Estimates for ideal, clean interfaces

compound	functional	remark	work of separation (WoS) [J m⁻²]
cubic ZnS(110) covered by Zn(10-10)	ML-estimated r2SCAN+rVV10	this method failed a lab check: work of separation	0.48